Values estimated by a neural network for known or invented materials

With ML-r2SCAN+rVV10 with HSE06 band edges, we obtain for monolayer MoTe2 on Pd(111) (remark: this method failed a lab check) an electron barrier height of 0.87 eV.
With ML-r2SCAN+rVV10 with HSE06 band edges, we obtain for the TiN(100)–1L GaSe interface (remark: this method failed a lab check) an electron barrier height of 0.26 eV.
Calculations on the TiTe₂–1L BiOBr interface with ML-r2SCAN+rVV10 with HSE06 band edges (remark: this method failed a lab check) yield an electron barrier height of 0.13 eV.
With ML-r2SCAN+rVV10 with HSE06 band edges, we obtain for the V(110)–1L GeS interface (remark: this method failed a lab check) an electron barrier height of 1.19 eV.
With ML-r2SCAN+rVV10 with HSE06 band edges, we obtain for monolayer MoSi2N4 on NbSe2 (remark: this method failed a lab check) an electron barrier height of 1.90 eV.
With ML-r2SCAN+rVV10 with HSE06 band edges, we obtain for the Pt(110)–1L PbI₂ interface (remark: this method failed a lab check) an electron barrier height of 0.70 eV.
Calculations on monolayer PtS2 on Nb2CS2 with ML-r2SCAN+rVV10 with HSE06 band edges (remark: this method failed a lab check) yield an electron barrier height of 1.42 eV.
Calculations on the PdBi₂–1L WSSe (Se side down) interface with ML-r2SCAN+rVV10 with HSE06 band edges (remark: this method failed a lab check) yield an electron barrier height of 0.66 eV.
Calculations on monolayer MoS2 on Bi(0001) with ML-r2SCAN+rVV10 with HSE06 band edges (remark: this method failed a lab check) yield an electron barrier height of 0.18 eV.
With ML-r2SCAN+rVV10 with HSE06 band edges, we obtain for the PtTe₂–1L WSSe (S side down) interface (remark: this method failed a lab check) an electron barrier height of 0.44 eV.
With ML-r2SCAN+rVV10 with HSE06 band edges, we obtain for monolayer GeS on IrO2(110) (remark: this method failed a lab check) an electron barrier height of 1.40 eV.
Calculations on the NbN(100)–1L PbI₂ interface with ML-r2SCAN+rVV10 with HSE06 band edges (remark: this method failed a lab check) yield an electron barrier height of 0.09 eV.
Calculations on the Sn(100)–1L BiOBr interface with ML-r2SCAN+rVV10 with HSE06 band edges (remark: this method failed a lab check) yield an electron barrier height of -0.33 eV.
With ML-r2SCAN+rVV10 with HSE06 band edges, we obtain for the VN(100)–1L SnO interface (remark: this method failed a lab check) an electron barrier height of 1.45 eV.
Calculations on the Rh(100)–1L α-In₂Se₃ (octahedral In down) interface with ML-r2SCAN+rVV10 with HSE06 band edges (remark: this method failed a lab check) yield an electron barrier height of -0.05 eV.
Calculations on the Sc(0001)–1L ZrS₃ interface with ML-r2SCAN+rVV10 with HSE06 band edges (remark: this method failed a lab check) yield an electron barrier height of -0.07 eV.